Machine-learning estimates, not calculations

surrogate HSE06 gives the +2 state of S_O + V_O complex in GeO2 in P42/mnm (rutile) a migration energy of 2.62 eV. ML-predicted HSE06 predicts that the -2 state of Ge interstitial in rock-salt MgO has a rate-limiting migration barrier of 1.29 eV. ML-predicted HSE06 gives the Cl_C-N_C complex in 4H-SiC in P63mc a neutral-state association energy of 1.12 eV. ML-HSE06 predicts that a complex of lutetium in place of one aluminum atom and an extra, interstitial hydrogen atom in theta-Al2O3 in C2/m has a binding energy at E_F = mid-gap of 0.2 eV. estimated HSE06 predicts that the nearest-neighbour configuration of Nb occupying one Ga site and Fe occupying one Ga site in β-Ga2O3 in C2/m has an equilibrium binding energy at mid-gap of 0.1 eV. ML-predicted HSE06 predicts that a single Sc atom replacing Hf adjacent to W at a site normally held by Hf in HfZrO4 in Pc (an ordered alloy) (remark: shallow levels aren't counted) has a -4/-5 level relative to the VBM of 5.44 eV. surrogate HSE06 gives a complex of Be at an interstitial site and one W atom in place of a host Ga atom at nearest-neighbour separation in wurtzite GaN in P63mc (remark: shallow levels aren't counted) an energy of the +1/0 transition above the valence band top of 3.16 eV. estimated HSE06 gives a nearest-neighbor pair of Ti replacing a Ce atom and Al replacing a Ce atom in fluorite CeO2 a stabilization energy of the pair in Al_Ce(-1) + Ti_Ce(-1) → Al_Ce–Ti_Ce(-2) of 0.22 eV. ML-predicted HSE06 gives a Fe_i interstitial beside a F interstitial in rutile SnO2 an energy gain upon F_i(-1) + Fe_i(+1) → F_i–Fe_i(0) of 0.81 eV. ML-estimated HSE06 gives a Ca_Hf substitution paired with niobium substituting for hafnium in polar orthorhombic HfO2 a pair binding energy for a Fermi level at the host's own trapped hole's level of 0.34 eV. estimated r2SCAN gives B migration by the interstitial mechanism in InGaAs2 in P-4m2 (ordered zinc-blende, charge +3) an activation energy for migration of 1.15 eV. estimated HSE06 predicts that a complex of a beryllium atom occupying a tungsten site and nitrogen in place of one sulfur atom in bulk 2H-WS2 has a binding energy (positive if they attract) (Fermi level at the valence band's top) of 0.19 eV. estimated HSE06 predicts that the Ga_C-Cu_i pair in C in Fd-3m (remark: shallow levels aren't counted) has a position of the -1/-2 level above the VBM of 5.19 eV. estimated HSE06 gives Zr atom at an interstitial site with charge 0 in wurtzite BeO an energy barrier for diffusion (excluding formation) of 1.58 eV. ML-estimated HSE06 predicts that the Au_Si-N_Ge complex in SiGe, ordered as zinc blende (the real alloy is random) has an energy released by the reaction Au_Si(-1) + N_Ge(-1) → Au_Si–N_Ge(-2) of 1.2 eV. ML-predicted HSE06 predicts that a single W atom replacing In immediately neighbouring a single As atom replacing In in cubic InP in F-43m (remark: shallow levels aren't counted) has a transition level below conduction band (+3/+2) of 0.78 eV. ML-estimated HSE06 gives a nearest-neighbor pair of sulfur substituting for silicon and a boron atom occupying a silicon site in diamond cubic Si in Fd-3m (remark: shallow levels aren't counted) a thermodynamic charge transition level (+1/0) from the valence band of 0.84 eV. surrogate HSE06 gives substitutional Hf on the Si site and Si at a site normally held by Zr side by side in zircon, ZrSiO4 a binding energy (positive if they attract) (Hf_Si(0) + Si_Zr(+1) → Hf_Si–Si_Zr(+1)) of 0.79 eV. ML-HSE06 predicts that As on the Y site next to a vacant O site in bixbyite Y2O3 has a binding energy (positive if they attract) (As_Y(+2) + v_O(+2) → As_Y–v_O(+4)) of -0.05 eV. surrogate HSE06 gives Mn on the Zn sublattice as a nearest neighbour of one Sn atom in place of a host Zn atom in wurtzite ZnO an energy released by the reaction Mn_Zn(0) + Sn_Zn(+2) → Mn_Zn–Sn_Zn(+2) of 0.2 eV. ML-estimated HSE06 gives the F_i defect as a nearest neighbour of Sr occupying one Si site in α-quartz SiO2 a pair binding energy for a Fermi level at the conduction band's bottom of -0.62 eV. ML-estimated HSE06 gives Si occupying one Ga site in the first coordination shell of the Na_i defect in zinc-blende GaAs (remark: shallow levels aren't counted) a +2/0 level, VBM-referenced of 1.21 eV. ML-estimated HSE06 predicts that substitutional P on the Al site as a nearest neighbour of the P_Al substitutional defect in wurtzite AlN in P63mc (remark: shallow levels aren't counted) has a (0/-2) level measured from the valence band maximum of 4.91 eV. surrogate HSE06 predicts that a F interstitial beside Zn in place of one Ga atom in zinc-blende GaP has a binding energy (positive if they attract) (Zn_Ga(-1) + F_i(+1) → Zn_Ga–F_i(0)) of 0.58 eV. ML-HSE06 gives the first-neighbour pair formed by an interstitial Li atom and a single Si vacancy in β-Si3N4 an energy gain upon v_Si(-4) + Li_i(+1) → v_Si–Li_i(-3) of 5.13 eV. ML-predicted HSE06 predicts that the Fe_Si-N_O pair in zircon-type HfSiO4 has a binding energy (positive if they attract) (Fe_Si(0) + N_O(+1) → Fe_Si–N_O(+1)) of 1.91 eV. ML-HSE06 predicts that Al on In's site next to Mo on In's site in bixbyite In2O3 has a binding energy (positive if they attract) (Al_In(0) + Mo_In(+3) → Al_In–Mo_In(+3)) of 0.2 eV. estimated HSE06 gives vacancy-assisted Cl on O sites (with V_O), q = +1 in SrTiO3 (tetragonal) a migration barrier of 2.19 eV. ML-HSE06 predicts that the Ge-on-Zr substitution directly beside Se occupying one O site in monoclinic ZrO2 (remark: shallow levels aren't counted) has a +2/0 thermodynamic level (from VBM) of 1.71 eV. ML-predicted HSE06 predicts that the Al_B-Cu_i pair in h-BN in P63/mmc has an association energy for Al_B(0) + Cu_i(-1) → Al_B–Cu_i(-1) of 2.15 eV. estimated r2SCAN gives Sn_int carrying total charge +4 in Si2N2O in Cmc21 (orthorhombic) a kinetic barrier to long-range diffusion of 1.51 eV. ML-HSE06 predicts that Y on Zn's site next to interstitial O in InGaZnO4 in P2/m (an ordered alloy) has a pair binding energy at total charge +2 of -0.28 eV.